Crystal	Space group	System	Theory	Barrier height for migration [eV]
Sr2HfNb2Mo3O13	C2/m	O migration by the vacancy mechanism, charge: -2, path: the easiest	ML-HSE06 on a learned potential's paths	1.01